Predictions of a model fitted to DFT (not first-principles results):

At the ML-r2SCAN meta-GGA level, the hexagonal Rh6ScSiP3 (20-21) surface [P-6] shows a WF of 4.56 eV.